README: all listed values are machine-learned estimates of what the stated method would give and should not be cited as calculations or measurements. Some random noise has been added.

Turning to a single Sr atom replacing C and H occupying one C site on neighbouring sites in diamond, the ML-predicted HSE06 pair binding strength (energy by which the neutral pair lies below its separate neutral constituents) amounts to about 7.7 eV.
The ML-predicted r2SCAN result for the segregation energy of B at a site normally held by Si at the interface between PdTe and SiGe(001) (remark: an idealized interface) is -0.3 eV.
System: In on a host lattice site at the plane of contact between Ni3Sb and Si(001) (remark: an idealized interface); functional: ML-predicted r2SCAN; dopant segregation energy (positive if the dopant prefers the semiconductor interior to every interface site): -1.1 eV.
Note on the amorphous Y2O3/Si(001) interface with a single Zr interstitial (remark: an idealized interface; a learned potential made the glass): minimum segregation energy (interface minus semiconductor interior, at the most favourable site) with ML-predicted r2SCAN is about -2.1 eV.
For Au occupying one Si site next to the C vacancy in 4H-SiC (remark: all defects neutral), we find the ML-predicted HSE06 pairwise binding energy to be 5.62 eV.
ML-predicted HSE06 pair binding energy (energy of the isolated neutral defects minus that of the neutral pair) for a pair of adjacent defects in ZnO (P63mc) comprising the Ge-on-Zn substitution and substitutional P on the O site: 2.5 eV.
If ML-predicted r2SCAN is used for a single Ru interstitial located at the Ge(001)/Ru boundary (remark: an idealized interface), the resulting dopant segregation energy (positive if the dopant prefers the semiconductor interior to every interface site) is about -2.8 eV.
In the ML-predicted r2SCAN+rVV10 description of CaO(110) (rock salt structure) coated with Mo(110), with O at 1/3 monolayer coverage at the boundary (remark: this method failed a lab check: a work of adhesion's change between two substrates), the impurity-modified work of separation is 1.60 J/m².
ML-predicted HSE06 | the Co_i defect in the first coordination shell of the Ru interstitial in SiGe (F-43m) | association energy (energy released on pairing, with all species neutral) | 0.85 eV
In the ML-predicted r2SCAN+rVV10 description of the Cr(110)/rock salt-type TaN(110) stack with H at a dose of 2.4e14 cm^-2 between the layers (remark: this method has passed no lab check, and failed one on pairs that react), the relaxed separation work is 3.6 J/m2.
The ML-predicted HSE06 number for the neutral-pair binding energy of a pair of adjacent defects in monoclinic HfO2 comprising an extra Au atom between lattice sites and Ba substituting for Hf is 2.1 eV.
For a system consisting of one Be atom in place of a host Si atom paired with a single Ti atom replacing Si at nearest-neighbour distance in silicon, the ML-predicted HSE06 pair binding energy (neutral charge states, negative if unbound) is 1.23 eV.
[ML-predicted HSE06] The defect-defect binding energy for the first-neighbour pair formed by the B-on-Ge substitution and Y on the Ge sublattice in SiGe, ordered as zinc blende (the real alloy is random) (remark: all defects neutral) is about 0.5 eV.
As for substitutional Sr on the Si site and one F atom in place of a host Ge atom on neighbouring sites in SiGe, ordered as zinc blende (the real alloy is random), the complex binding energy (sum of the two neutral formation energies minus that of the neutral pair) with ML-predicted HSE06 comes out at 4.2 eV.
The pair binding energy (energy of the isolated neutral defects minus that of the neutral pair) that ML-predicted HSE06 assigns to the first-neighbour pair formed by the Pd-on-Ga substitution and the La-on-Ga substitution in β-Ga2O3 is about 0.70 eV.
For reference, the ML-predicted r2SCAN interfacial work of separation for the Ag(111)/SrO-ended cubic perovskite-type SrTiO3(001) stack with Zr at a dose of 1.2e15 cm^-2 between the layers (remark: not checked against measurements) is about 2.06 J/m².
